At the ML-r2SCAN+U level, orthorhombic CeDy$_2$MgCo$_2$O$_9$ [Pnma, No. 62] shows a vibrational free energy at 1000 K of -213 meV/atom. According to ML-r2SCAN+rVV10, rhombohedral CaMnSe$_2$ [R$\bar{3}$m, No. 166] has a vibrational free energy at 1000 K of -435 meV/atom. At the ML-DFT-r2SCAN level, monoclinic GaZrF$_5$ [C2/c, No. 15] shows a vibrational free energy at 1000 K of -351 meV/atom. At the ML-r2SCAN+rVV10 level, monoclinic SbTe$_2$ [C2/m, No. 12] shows a vibrational free energy at 1000 K of -563 meV/atom. According to ML-DFT-r2SCAN, Ca2ZnRhO6 [Fm-3m] has a vibrational free energy at 1000 K of -253 meV/atom. At the ML-r2SCAN+rVV10 level, orthorhombic ordered ZnTe$_{0.75}$S$_{0.25}$ [Pmn2$_1$, No. 31] shows a vibrational free energy at 1000 K of -440 meV/atom. At the ML-r2SCAN+rVV10 level, tetragonal Zn$_2$SnTe$_4$ [P$\bar{4}$n2, No. 118] shows a vibrational free energy at 1000 K of -500 meV/atom. At the ML-DFT-r2SCAN level, PdTaTeO6 [C2/c] shows a vibrational free energy at 1000 K of -222 meV/atom. At the ML-r2SCAN+U level, Y2ScCrO6 [P21/c] shows a vibrational free energy at 1000 K of -204 meV/atom. According to ML-DFT-r2SCAN, orthorhombic SrMg$_3$O$_4$ [Pmmm, No. 47] has a vibrational free energy at 1000 K of -218 meV/atom. At the ML-r2SCAN+rVV10 level, monoclinic PS [P2$_1$/c, No. 14] shows a vibrational free energy at 1000 K of -306 meV/atom. According to ML-r2SCAN+U, rhombohedral Mn$_2$YTaO$_6$ [R3, No. 146] has a vibrational free energy at 1000 K of -244 meV/atom.